Estimates from a network trained on simulations for known or invented materials (not first-principles results)

Q: What does ML-r2SCAN give for a CaMo/a-HfSiO4 stack (remark: a learned potential made the glass)?
A: The unrelaxed work of adhesion is 2.47 J m⁻².

Task: estimate the ML-r2SCAN result for amorphous Ga85N10W5 (remark: a learned potential made the glass; the modulus is about 15% above a fully relaxed glass's).
Answer: elastic modulus 80 GPa

Task: estimate the ML-r2SCAN result for a (01-12)-oriented Nb2Mo surface (space group P-3m1).
Answer: work function φ 4.01 eV

Q: What does ML-r2SCAN give for the a-SiO2/a-HfO2 interface with Nb–V oxide interlayer (cation ratio 50:50) (remark: a learned potential made the glass; this method failed a lab check; the HfO2 is largely crystalline)?
A: The change in threshold voltage is -0.267 V.

Task: estimate the ML-r2SCAN result for LiBiSiS4 (space group P4/nnc).
Answer: bulk modulus B 28.9 GPa

Q: What does ML-r2SCAN give for the a-SiO2/a-HfO2 interface with Rb–Sn oxide interlayer (cation ratio 50:50) (remark: a learned potential made the glass; this method failed a lab check; the HfO2 is largely crystalline)?
A: The change in threshold voltage is -1.112 V.

Q: What does ML-r2SCAN+rVV10 give for a neutral Tl vacancy in TlSb3S6 (space group P21/m) (Tl-rich)?
A: The E_f is 1.63 eV.

Task: estimate the ML-r2SCAN with HSE06 band edges result for the Sc_Cu defect in copper scandium oxide (CuScO2) (space group P6_3/mmc) (remark: further charges may be stable).
Answer: (+/0) donor level above the valence band 2.44 eV

Q: What does ML-r2SCAN+rVV10 give for BL CuBr2 (remark: this method failed a lab check)?
A: The W_sep is 0.219 J m⁻².

Task: estimate the ML-r2SCAN with HSE06 band edges result for a NiSb2/β-Ga2O3(100) Schottky contact (remark: this method failed a lab check).
Answer: electron Schottky barrier 0.85 eV

Task: estimate the ML-r2SCAN with HSE06 band edges result for a Ta5Sb4/Ge(111) Schottky contact (remark: this method failed a lab check).
Answer: electron Schottky barrier 0.63 eV

Task: estimate the ML-r2SCAN result for dilute-limit Fe incorporation in gold (Au) (space group P6_3/mmc).
Answer: solution energy E_sol (elemental solute reference) 0.51 eV